Machine-learning estimates, not calculations

surrogate r2SCAN+rVV10 run on ZrSiO₄ (100) (I4₁/amd) deposited on TiS₂ (0001) (P3̄m1) finished: work of separation = 0.31 J/m²
surrogate r2SCAN+rVV10 run on YbIn (111) (Pm3̄m) deposited on La₄Ti₃O₁₂ (0001) (R3̄) (remark: this method failed a lab check: work of separation) finished: work of separation = 1.81 J/m²
surrogate r2SCAN+rVV10 run on CaZn₂P₂ (0001) (P3̄m1) deposited on HfS₃ (001) (P2₁/m) finished: work of separation = 0.42 J/m²
surrogate r2SCAN+rVV10 run on K₂S₃ (010) (Cmc2₁) deposited on LuNbO₄ (010) (C2/c) finished: work of separation = 0.61 J/m²
surrogate r2SCAN+rVV10 run on TlF₃ (010) (Pnma) deposited on Sm₂O₂S (011̄1) (P3̄m1) finished: work of separation = 1.81 J/m²
surrogate r2SCAN+rVV10 run on CuMnAs (100) (P4/nmm) deposited on YVO₄ (100) (I4₁/amd) (remark: this method failed a lab check: work of separation) finished: work of separation = 0.87 J/m²
surrogate r2SCAN+rVV10 run on LiPd (101̄0) (P6̄m2) deposited on CaZrO₃ (001) (Pnma) (remark: this method failed a lab check: work of separation) finished: work of separation = 1.37 J/m²
surrogate r2SCAN+rVV10 run on Pm-3m YPt3(110) on Fd-3m CoCr2O4(100) (remark: this method failed a lab check: work of separation) finished: work of separation = 3.11 J/m²
surrogate r2SCAN+rVV10 run on LuPd (110) (Pm3̄m) deposited on Nb₂AlC (101̄0) (P6₃/mmc) finished: work of separation = 2.02 J/m²
surrogate r2SCAN+rVV10 run on PdTe (101̄0) (P6₃/mmc) deposited on Ta₃B₂ (111) (P4/mbm) finished: work of separation = 2.73 J/m²
surrogate r2SCAN+rVV10 run on Ru₂B₃ (101̄0) (P6₃/mmc) deposited on WSe₂ (0001) (P6₃/mmc) (remark: this method failed a lab check: work of separation) finished: work of separation = 0.96 J/m²
surrogate r2SCAN+rVV10 run on Co (0001) in contact with WB (110) (α-MoB structure) (remark: this method has passed no lab check, and failed one on pairs that react) finished: work of separation = 4.27 J/m²
surrogate r2SCAN+rVV10 run on NbB₂ (101̄1) (P6/mmm) deposited on Th (110) (Fm3̄m) finished: work of separation = 3 J/m²
surrogate r2SCAN+rVV10 run on P21/m HfS3(001) on P2/c YTaO4(001) finished: work of separation = 0.29 J/m²
surrogate r2SCAN+rVV10 run on P63/mmc Ru(0001) on F-43m InP(110) (remark: this method failed a lab check: work of separation) finished: work of separation = 2.9 J/m²
surrogate r2SCAN+rVV10 run on Fd-3m LuIr2(100) on P-3m1 BaMg2P2(0001) (remark: this method failed a lab check: work of separation) finished: work of separation = 2.27 J/m²
surrogate r2SCAN+rVV10 run on SrPo (100) (Fm3̄m) deposited on ZnP₂ (001) (P4₃2₁2) finished: work of separation = 0.99 J/m²
surrogate r2SCAN+rVV10 run on MoB₂ (101̄4) (R3̄m) deposited on CsN₃ (110) (I4/mcm) (remark: this method failed a lab check: work of separation) finished: work of separation = 0.36 J/m²
surrogate r2SCAN+rVV10 run on ScNiSb (110) (F4̄3m) deposited on AgAlTe₂ (110) (I4̄2d) finished: work of separation = 1.59 J/m²
surrogate r2SCAN+rVV10 run on I4/mmm ZrH2(112) on P63/mmc Nb2AlC(10-10) finished: work of separation = 1.7 J/m²
surrogate r2SCAN+rVV10 run on BaMoO₃ (111) (Pm3̄m) deposited on Pt (100) (Fm3̄m) finished: work of separation = 4.42 J/m²
surrogate r2SCAN+rVV10 run on Fm-3m Mg2Ge(110) on Fd-3m C(110) finished: work of separation = 2.63 J/m²
surrogate r2SCAN+rVV10 run on MgTe (101̄0) (P6₃mc) deposited on NaHF₂ (112̄0) (R3̄m) finished: work of separation = 0.48 J/m²
surrogate r2SCAN+rVV10 run on ThIr₅ (101̄0) (P6/mmm) deposited on Nb₃B₂ (110) (P4/mbm) finished: work of separation = 5.3 J/m²
surrogate r2SCAN+rVV10 run on Bi₂SiO₅ (110) (Cmc2₁) deposited on Bi₂GeO₅ (100) (Cmc2₁) finished: work of separation = 0.8 J/m²
surrogate r2SCAN+rVV10 run on MoN (112̄0) (P6₃mc) deposited on NaScO₂ (0001) (R3̄m) (remark: this method failed a lab check: work of separation) finished: work of separation = 0.63 J/m²
surrogate r2SCAN+rVV10 run on Ta₅Si₃ (110) (I4/mcm) deposited on HfZrO₄ (101) (P1̄) [baddeleyite (-101)] (remark: this method failed a lab check: work of separation) finished: work of separation = 2.3 J/m²
surrogate r2SCAN+rVV10 run on Nd (0001) (P6₃/mmc) deposited on PrN (100) (Fm3̄m) (remark: this method failed a lab check: work of separation) finished: work of separation = 1.52 J/m²
surrogate r2SCAN+rVV10 run on TaB₂ (0001) (P6/mmm) deposited on CaI₂ (0001) (P3̄m1) (remark: this method failed a lab check: work of separation) finished: work of separation = 0.41 J/m²
surrogate r2SCAN+rVV10 run on Pm-3m TiTc(100) on Pm-3m ScF3(100) (remark: this method failed a lab check: work of separation) finished: work of separation = 0.58 J/m²
surrogate r2SCAN+rVV10 run on Cmcm Pd3S(001) on Fd-3m YIr2(110) finished: work of separation = 3.96 J/m²
surrogate r2SCAN+rVV10 run on Y(0001) on KBr(110) (rock salt structure) (remark: this method failed a lab check: a work of adhesion's change between two substrates) finished: work of separation = 0.59 J/m²